Surrogate-model predictions

formula & symmetry & case & functional & remark & result \\
\hline
zinc-blende GaP & F-43m, no. 216 & F-for-P substitution paired with a Ti-for-Ga substitution & ML-predicted HSE06 & shallow levels aren't counted & (-1/-2) charge transition level below the CBM 0.1 eV \\
orthorhombic YF3 & - & Ta interstitial migration, +3 charge state & ML-predicted r2SCAN & - & migration barrier 1.98 eV \\
zinc-blende ZnTe & - & Nb interstitial migration, +5 charge state & surrogate r2SCAN & - & migration barrier 1.86 eV \\
rutile GeO2 & - & Sn-for-Ge substitution paired with a Te-for-O substitution & estimated HSE06 & - & binding energy of the complex (Sn_Ge^{×} + Te_O^{•} ⇌ (Sn_Ge-Te_O)^{•}, isolated defects minus complex) -0.01 eV \\
rutile SnO2 & P42/mnm, no. 136 & Na-for-Sn substitution paired with a Sb-for-Sn substitution & ML-predicted HSE06 & - & binding energy of the complex (Fermi level at the valence band maximum, isolated defects minus complex) 0 eV \\
B1 MgO & - & S-for-O substitution paired with a vacancy on the O sublattice & ML-HSE06 & shallow levels aren't counted & (+1/0) charge transition level above the VBM 3.9 eV \\
beta-SiC & - & Co interstitial defect paired with an O interstitial defect & estimated HSE06 & - & binding energy of the complex (neutral defects, isolated defects minus complex) 0.67 eV \\
diamond cubic Si & Fd-3m & Ge on Si's site next to interstitial Be & surrogate HSE06 & - & binding energy of the complex (neutral defects, isolated defects minus complex) 0.09 eV \\
m-ZrO2 & - & Re-for-Zr substitution paired with a Co interstitial defect & ML-predicted HSE06 & shallow levels aren't counted & (+5/+4) charge transition level below the CBM 3.58 eV \\
zinc-blende GaAs & F-43m, no. 216 & Na-for-Ga substitution paired with an O-for-As substitution & surrogate HSE06 & - & binding energy of the complex (Na_Ga′ + O_As^{•} ⇌ (Na_Ga-O_As)^{×}, isolated defects minus complex) 1.82 eV \\
zinc-blende AlAs & F-43m, no. 216 & Mn interstitial defect paired with a Ni interstitial defect & ML-HSE06 & shallow levels aren't counted & (+1/0) charge transition level below the CBM 0.61 eV \\
wurtzite GaN & - & Nb-for-Ga substitution paired with an O-for-N substitution & estimated HSE06 & - & binding energy of the complex (Nb_Ga^{••} + O_N^{•} ⇌ (Nb_Ga-O_N)^{•••}, isolated defects minus complex) -1.28 eV \\
InGaZnO4 & P2/m & Y on Ga's site next to interstitial Na, an ordered alloy & ML-HSE06 & - & binding energy of the complex (neutral defects, isolated defects minus complex) 0.11 eV \\
HfZrO4 & Pc, no. 7 & Be-for-Zr substitution paired with a Mg-for-Zr substitution, ordered alloy structure & estimated HSE06 & - & binding energy of the complex (neutral defects, isolated defects minus complex) 1.88 eV \\
C & Fd-3m, no. 227 & B substitutional paired with a Cr interstitial defect & ML-estimated HSE06 & - & binding energy of the complex (neutral defects, isolated defects minus complex) 5.6 eV \\
theta-Al2O3 & - & C-for-O substitution paired with a Si-for-O substitution & ML-predicted HSE06 & - & binding energy of the complex (C_O^{••} + Si_O^{••••} ⇌ (C_O-Si_O)^{••••••}, isolated defects minus complex) -1.05 eV \\